Estimates for ideal, clean interfaces

Ti4O5(101)/Pb(100) junction by ML-predicted r²SCAN+rVV10 → W_sep 1.77 J/m2
Ni2Ge(100)/Pd4S(001) junction by ML-predicted r²SCAN+rVV10 → W_sep 3.64 J/m2
R-3m NaRhO2(0001) on P63/mmc K3Bi(10-10) by ML-predicted r²SCAN+rVV10 → W_sep 1.03 J/m2
Hf3Al3C5(0001)/Sr3V2O8(0001) junction by ML-predicted r²SCAN+rVV10 (remark: this method failed a lab check: work of separation) → W_sep 1.76 J/m2
rhombohedral GeTe(11-20)/InGaAs2(100) [zincblende (110)] junction by ML-predicted r²SCAN+rVV10 → W_sep 0.52 J/m2
Rh(111) on YTaO4(010) (M′-fergusonite structure) by ML-predicted r²SCAN+rVV10 (remark: this method failed a lab check: a work of adhesion's change between two substrates) → W_sep 0.96 J/m2
Ir(001)/TiSi-terminated Mn5Si3-structured Ti5Si3(10−11) stack by ML-predicted r²SCAN+rVV10 (remark: this method has passed no lab check, and failed one on pairs that react) → W_sep 5.64 J/m2
TaNi2(001)/Sr4P2O(110) junction by ML-predicted r²SCAN+rVV10 (remark: this method failed a lab check: work of separation) → W_sep 1.46 J/m2
Pnma Pt2Ge3(201) on Pn-3m SiC2N4(100) by ML-predicted r²SCAN+rVV10 (remark: this method failed a lab check: work of separation) → W_sep 0.78 J/m2
ZrB12(100)/YN(100) junction by ML-predicted r²SCAN+rVV10 (remark: this method failed a lab check: work of separation) → W_sep 1.99 J/m2
Ti2GaN(0001)/ZrC(100) junction by ML-predicted r²SCAN+rVV10 → W_sep 3.78 J/m2
P-6m2 WN(10-10) on R-3m HgIn(11-20) by ML-predicted r²SCAN+rVV10 → W_sep 0.93 J/m2
TbHg(110)/LiAlSi(110) junction by ML-predicted r²SCAN+rVV10 (remark: this method failed a lab check: work of separation) → W_sep 1.69 J/m2
P63/mmc PtSn(10-10) on P4/mmm TiAl(110) by ML-predicted r²SCAN+rVV10 → W_sep 2.45 J/m2
LuIr2(100)/Nb5N6(10-10) junction by ML-predicted r²SCAN+rVV10 → W_sep 4.32 J/m2
Ta2GaC(0001)/hexagonal CdS(0001)B junction by ML-predicted r²SCAN+rVV10 (remark: this method failed a lab check: work of separation) → W_sep 3.24 J/m2